Surrogate-model predictions

{"formula": "Pm-3m SrTl(100) on Pnma Pt2Ge3(100)", "xc": "ML-r²SCAN+rVV10", "interfacial work of separation [J m-2]": 2.1}